ML-r²SCAN predicts that the (1 1 0) surface plane of MgTa2O6 (P4_2/mnm) (from the bulk band edges) has a valence band maximum below the vacuum level of 7.87 eV.
ML-r²SCAN+rVV10 predicts that Ba4In2Te2S5 (P4/mbm) (remark: without LO-TO splitting) has a highest optical phonon frequency at Γ of 351 cm^-1.
ML-r²SCAN predicts that Te2Ge3S6 (I-43m) has a r2SCAN electronic dielectric constant of 5.96.
ML-r²SCAN gives Nb3Pt/AlGaSb2(110) a γ_int of 0.74 J m⁻².